Machine-learning estimates.

When Mg2CuF6 (space group P-1) (at 300 K) is calculated with ML-r2SCAN meta-GGA, the heat capacity weighted anharmonic linewidth percent of frequency is 2.65.

When Ca6MnO8 (space group Fm-3m, no. 225) (calculated at 300 K) is calculated with ML-r²SCAN+U, the heat capacity weighted anharmonic linewidth percent of frequency is 1.43.

When Li3AuSe2 (space group Ibam, no. 72) (calculated at 300 K) is calculated with ML-r²SCAN+rVV10, the heat capacity weighted anharmonic linewidth percent of frequency is 3.72.

When Zn3Lu4O9 (space group R-3) (at 300 K) is calculated with ML-r2SCAN meta-GGA, the heat capacity weighted anharmonic linewidth percent of frequency is 2.81.

When RuAsTe (space group Cmc21, no. 36) (calculated at 300 K) is calculated with ML-r2SCAN meta-GGA, the heat capacity weighted anharmonic linewidth percent of frequency is 0.34.

We ran ML-r²SCAN+rVV10 on Y3NTe3 (space group Cm) (at 300 K) and found that its heat capacity weighted anharmonic linewidth percent of frequency is 1.67.

When Be2FeRh3O8 (space group I213, no. 199) (calculated at 300 K) is calculated with ML-r²SCAN+U, the heat capacity weighted anharmonic linewidth percent of frequency is 0.64.

We ran ML-r2SCAN meta-GGA on PdCrTaO6 (space group P42nm, no. 102) (calculated at 300 K) and found that its heat capacity weighted anharmonic linewidth percent of frequency is 0.99.

When K2CoO2 (space group P21/c, no. 14) (calculated at 300 K) is calculated with ML-r²SCAN+U, the heat capacity weighted anharmonic linewidth percent of frequency is 4.73.

When C21H28N2O6 (space group P1, no. 1) (calculated at 300 K) is calculated with ML-r2SCAN meta-GGA, the heat capacity weighted anharmonic linewidth percent of frequency is 5.68.

We ran ML-r²SCAN+U on ScZrSbO6 (space group P42nm, no. 102) (calculated at 300 K) and found that its heat capacity weighted anharmonic linewidth percent of frequency is 1.42.

When LaCdPtCl6F3 (space group R-3, no. 148) (calculated at 300 K) is calculated with ML-r2SCAN meta-GGA, the heat capacity weighted anharmonic linewidth percent of frequency is 4.60.

We ran ML-r2SCAN meta-GGA on BeSi5GeO12 (space group P21, no. 4) (calculated at 300 K) and found that its heat capacity weighted anharmonic linewidth percent of frequency is 2.64.

When UB6O12 (space group R-3, no. 148) (calculated at 300 K) is calculated with ML-r2SCAN meta-GGA, the heat capacity weighted anharmonic linewidth percent of frequency is 4.14.

We ran ML-r²SCAN+rVV10 on Mg4CaTe5 (space group R-3m, no. 166) (calculated at 300 K) and found that its heat capacity weighted anharmonic linewidth percent of frequency is 4.48.

We ran ML-r²SCAN+U on ZnIn2O4 (space group I41/amd) (at 300 K) and found that its heat capacity weighted anharmonic linewidth percent of frequency is 1.61.